Learned estimates of DFT results (not first-principles results):

Formula	Symmetry	Theory	Remark	Maximum zone-center phonon frequency (no LO-TO splitting) [cm⁻¹]
Hg17Se15	Pm-3m	ML-r²SCAN	without LO-TO splitting	186
LiInSe2	P43212	ML-r²SCAN	without LO-TO splitting	339
CaOsW6N12	P21/c	ML-r²SCAN	without LO-TO splitting	845
MgTa2O6	Pc	ML-HSE	without LO-TO splitting	943
InPbIrO6	P-31c	ML-r²SCAN	without LO-TO splitting	649
KNaSn2F6	R3	ML-r²SCAN	without LO-TO splitting	472
CuAgP4	P21/c	ML-r²SCAN+rVV10	without LO-TO splitting	471
Mg4CdS5	P3m1	ML-HSEsol	without LO-TO splitting	408
Rb3Nd4Gd2C3O12	P21	ML-r²SCAN	without LO-TO splitting	1704
As5H18Se10S6	P-1	ML-r²SCAN+rVV10	without LO-TO splitting	2566
K3BaNaPu2MnO8	C2/c	ML-r²SCAN+U	without LO-TO splitting	572
Sr6Hf2Bi2O13	Amm2	ML-r²SCAN	without LO-TO splitting	709